Approximate values: calculated results with some random noise added.

In this work, the valence band lineup (SrMg$_2$Sb$_2$ measured from HfZrO$_4$) for SrMg$_2$Sb$_2$ (0001) [P$\bar{3}$m1] on top of HfZrO$_4$ (110) [P$\bar{1}$] [baddeleyite (110)] at the approximate r²SCAN+rVV10 with HSE06 band edges level is 4.09 eV.
Here the valence band lineup (Na$_3$P measured from SrO$_2$) for Na$_3$P (0001) [P6$_3$/mmc] on top of SrO$_2$ (001) [I4/mmm] is given by approximate r²SCAN+rVV10 with HSE06 band edges as 2.75 eV.
In the approximate r²SCAN+rVV10 with HSE06 band edges description of Sr$_2$TiO$_4$ (110) [I4/mmm] on top of AgCoO$_2$ (10$\bar{1}$0) [P6$_3$/mmc], the valence band lineup (Sr$_2$TiO$_4$ measured from AgCoO$_2$) is -0.54 eV.
According to approximate r²SCAN+rVV10 with HSE06 band edges, the valence band lineup (InGaSb$_2$ measured from Xe) for P-4m2 InGaSb2(100) [zincblende (110)] on Fm-3m Xe(100) equals about 4.01 eV.
The approximate r²SCAN+rVV10 with HSE06 band edges data give the valence band lineup (SrNb$_2$O$_6$ measured from CdSe) for SrNb$_2$O$_6$ (101) [P2$_1$/c] on top of CdSe (10$\bar{1}$0) [P6$_3$mc] as about -3.0 eV.
In the approximate r²SCAN+rVV10 with HSE06 band edges description of SrN$_6$ (001) [Fddd] on top of Ba$_2$In$_2$O$_5$ (100) [Ima2], the valence band lineup (SrN$_6$ measured from Ba$_2$In$_2$O$_5$) is about -1.4 eV.
